{"compound": "NbDySr2O6", "space_group": "#225", "method": "ML-r2SCAN shifted to the HSE06 gap", "Abbe number": 30.7}
{"compound": "La3TeO9B", "space_group": "#173", "method": "ML-r2SCAN", "predicted least direct gap with spin-orbit coupling [eV]": 4.40}
{"compound": "I4/mmm Rb2CaH4(001) on F-43m ScPdSb(110)", "method": "ML-r2SCAN+rVV10 with HSE06 band edges", "conduction offset (film less substrate) [eV]": 0.58}
{"compound": "BaMgNiP2Se8", "space_group": "#2", "system": "300 K", "method": "ML-r2SCAN+U", "isochoric heat capacity [MJ/(m³ K)]": 1.44}
{"compound": "Ga3Zr6Hf3Sr2", "space_group": "#86", "method": "ML-r2SCAN", "magnetic moment [μB per atom]": 0.001}
{"compound": "Bi3Ga4Sb", "space_group": "#121", "method": "ML-r2SCAN", "resistivity times mean free path along worst axis [×10⁻¹⁶ Ω m²]": 507}
{"compound": "Pd6Ir2InAl2", "space_group": "#5", "method": "ML-r2SCAN", "interband ε2 (5 eV)": 6.19}
{"compound": "PdNaIO6", "space_group": "#149", "method": "ML-r2SCAN", "largest shear thickness coupling k2 [%]": 0.8}
{"compound": "Ca3SiO6", "space_group": "#15", "method": "ML-r2SCAN with spin–orbit coupling", "valence spin splitting [meV]": 0.00}
{"compound": "AgPd2Ca5", "space_group": "#8", "method": "ML-r2SCAN", "interband ε2 (0.75 eV)": 48.5}
{"compound": "ZnC2O4", "space_group": "P21/c", "system": "Cl on O's site", "method": "ML-r2SCAN with HSE06 band edges", "remark": "further charges may be stable", "transition level below conduction band (+1/0) [eV]": 2.02}
{"compound": "PbSi17O36", "space_group": "#82", "method": "ML-r2SCAN", "gap slope with pressure [meV/GPa]": 58}